Machine-learning estimates, not calculations

According to surrogate HSE06, interstitial Be next to interstitial O in monoclinic HfO2 (remark: shallow levels aren't counted) has a thermodynamic +2/0 level above the valence band of 1.74 eV.